Surrogate-model predictions for known or invented materials (not simulated directly)

BaYGaSn2 (I-4m2); ML-r2SCAN; bare conduction-electron plasma energy Ep 2.22 eV
rhombohedral Zr₆TcPd (R3̄); ML-r2SCAN; bare conduction-electron plasma energy Ep 3.23 eV
tetragonal MnPd₂Pt₅ (I4/mmm); ML-r2SCAN; bare conduction-electron plasma energy Ep 4.98 eV
Sc2Zn3Al (P63/mmc); ML-r2SCAN; bare conduction-electron plasma energy Ep 3.90 eV
Sn6Al7 (P4/nmm); ML-r2SCAN; bare conduction-electron plasma energy Ep 6.88 eV
orthorhombic Ag₃Mg₂ (Immm); ML-r2SCAN; bare conduction-electron plasma energy Ep 8.21 eV
Ti2Rh3Pt4 (C2/m); ML-r2SCAN; bare conduction-electron plasma energy Ep 3.33 eV
orthorhombic Ti₅FeCo₆ (Pbcn); ML-r2SCAN; bare conduction-electron plasma energy Ep 3.30 eV
monoclinic Cu₅Pd₂S₇ (C2); ML-r2SCAN; bare conduction-electron plasma energy Ep 2.43 eV
monoclinic Sr₂Ag₂O (C2/m); ML-r2SCAN; bare conduction-electron plasma energy Ep 2.90 eV
monoclinic Ca₂Y₂Ti₄GeAu (C2/m); ML-r2SCAN; bare conduction-electron plasma energy Ep 1.76 eV
NpAu2Si2 (I4/mmm); ML-r2SCAN; bare conduction-electron plasma energy Ep 3.88 eV
CaAu2GaSn (I-4m2); ML-r2SCAN; bare conduction-electron plasma energy Ep 6.20 eV
orthorhombic DySSn (Pnma); ML-r2SCAN; bare conduction-electron plasma energy Ep 3.99 eV
tetragonal Y₂AlGe₄ (I4/mmm); ML-r2SCAN; bare conduction-electron plasma energy Ep 4.97 eV
cubic Ca₂PdGe₂ (P4̄3m); ML-r2SCAN; bare conduction-electron plasma energy Ep 3.21 eV